Properties predicted by machine learning for possibly hypothetical materials (not simulated directly)

With ML-r2SCAN meta-GGA, we obtain for Rb₂BaSn (Cc, no. 9) a m_e* along c of 0.35 m_0.